Estimates, from a fitted model

Columns: ML-estimated workfunction [eV]; ML-estimated Debye θ [K]; ML-estimated shear modulus [GPa]; ML-estimated volume per atom V₀ [Å³]
Ca0.1Eu0.9Sn3, 3.8 190 23.7 27.0
In0.05Cd0.95 (P63/mmc), 4.1 180 18.2 21.9
CaCuSeF (P4/nmm), 4.7 300 31.4 16.75
La0.14Ca0.86Ir6, 4.0 320 130 16.17
GeAu, 4.7 180 26.7 18.70
Na2Pm2Pt11, 3.9 260 67 17.52
N3Al, 5.2 720 71 10.47
Zr0.3Sc0.7, 3.4 320 31.1 24.2